Estimated by a model fitted to DFT

Within estimated r2SCAN+rVV10, pyrite-type PdAs2(110) deposited on cubic Fe3O4(100) is found to have an ideal work of separation (W_sep) of 1.22 J/m2. Within estimated r2SCAN+rVV10, hexagonal Ta4AlC3(0001) deposited on cubic Na2Se(110) (remark: this method failed a lab check: work of separation) is found to have an ideal work of separation (W_sep) of 1.25 J/m2. Within estimated r2SCAN+rVV10, hexagonal Co(0001) deposited on hexagonal BaAgSb(10-12) (remark: this method failed a lab check: work of separation) is found to have an ideal work of separation (W_sep) of 1.74 J/m2. Within estimated r2SCAN+rVV10, P42/mnm SnO2(100) on R-3m CuInO2(01-12) is found to have an ideal work of separation (W_sep) of 1.54 J/m2. tetragonal MoO2(001) deposited on cubic Ta3Al2C(100) was studied in estimated r2SCAN+rVV10, where its ideal work of separation (W_sep) equals 3.37 J/m2. Pnnm PtGe2(110) on P-6m2 WC(10-10) was studied in estimated r2SCAN+rVV10, where its ideal work of separation (W_sep) equals 2.41 J/m2. Within estimated r2SCAN+rVV10, I41md NbP(103) on Pnma IrGe(001) is found to have an ideal work of separation (W_sep) of 2.17 J/m2. trigonal ZrS2(0001) deposited on cubic Na2Se(111) was studied in estimated r2SCAN+rVV10, where its ideal work of separation (W_sep) equals 0.3 J/m2. Within estimated r2SCAN+rVV10, fcc Cu(110) deposited on cubic LaTe(100) is found to have an ideal work of separation (W_sep) of 1.69 J/m2. body-centered cubic V(110) deposited on zircon-type NbBO4(100) was studied in estimated r2SCAN+rVV10 (remark: this method failed a lab check: work of separation), where its ideal work of separation (W_sep) equals 3.06 J/m2. Fm-3m NaH(100) on Pna21 LiB3O5(100) was studied in estimated r2SCAN+rVV10, where its ideal work of separation (W_sep) equals 0.46 J/m2. Al3Sc(111) on Pb-ended PbTiO3(100) (tetragonal perovskite structure) was studied in estimated r2SCAN+rVV10 (remark: this method failed a lab check: a work of adhesion's change between two substrates), where its separation work equals 0.89 J/m2.